These calculated values have been blurred a little, so none is exact

formula & space group & system & functional & remark & result \\
\hline
β-Si$_{3}$N$_{4}$ & - & titanium atom occupying a silicon lattice site neighboring a missing silicon atom (Ti$_{Si}$–v$_{Si}$) & approximate HSE06 & Ti_Si–v_Si(0) can rearrange into a lower defect; the host may rearrange around Ti_Si–v_Si(0); Ti_Si–v_Si can rearrange into a lower defect; v_Si can rearrange into a lower defect & binding energy (neutral pair from neutral constituents, energy cost of separating the pair) 0.87 eV \\
bixbyite In2O3 & Ia-3 & Ge on In's site next to interstitial F & approximate HSE06 & Ge_In–F_i can rearrange into a lower defect; F_i can rearrange into a lower defect & binding energy (neutral pair from neutral constituents, energy cost of separating the pair) 2.67 eV \\
zinc-blende GaAs & F-43m & As on Ga's site next to Se on As's site & approximate HSE06 & at or just beyond a band edge in HSE06 & (+/-) transition level above the valence band 1.16 eV \\
m-HfO$_{2}$ & - & scandium atom occupying a hafnium lattice site neighboring a tantalum atom occupying a hafnium lattice site (Sc$_{Hf}$–Ta$_{Hf}$) & approximate HSE06 & - & binding energy (Fermi level in the middle of the gap, energy cost of separating the pair) 0.27 eV \\
MgO & Fm-3m & F on O's site next to a vacancy of Mg & approximate HSE06 & - & (2+/+) double donor level above the valence band 0.06 eV \\
diamond (C) & - & substitutional boron neighboring the carbon self-interstitial (B$_{C}$–C$_{i}$) & approximate HSE06 & - & (+/0) donor level above the valence band 1.44 eV \\
w-AlN & - & yttrium atom occupying an aluminum lattice site neighboring the nitrogen self-interstitial (Y$_{Al}$–N$_{i}$) & approximate HSE06 & - & (0/-) acceptor level below the conduction band 2.84 eV \\
SiC & P6$_{3}$mc, #186 & N$_{i}$ diffusion, 4H, -1 charge state & approximate HSE06 & - & migration barrier in the (0 0 1) plane 2.53 eV \\
monoclinic ZrO2 & P21/c & La on Zr's site next to a vacancy of O & approximate HSE06 & - & acceptor ionization energy (0/-) 4.08 eV \\
rhombohedral LaAlO$_{3}$ & R-3c, #167 & fluorine atom occupying an oxygen lattice site neighboring a missing lanthanum atom (F$_{O}$–v$_{La}$) & approximate HSE06 & - & binding energy ((F$_{O}$–v$_{La}$)$^{••}$ from F$_{O}^{•}$ + v$_{La}^{•}$, energy cost of separating the pair) 0.52 eV \\
alpha-Al2O3 & R-3c & Y on Al's site next to interstitial H & approximate HSE06 & - & binding energy (Fermi level at the valence band maximum, energy cost of separating the pair) 0.16 eV \\
diamond-cubic Ge & Fd-3m & As on Ge's site next to Bi on Ge's site & approximate HSE06 & - & (2+/0) transition level below the conduction band 0.11 eV \\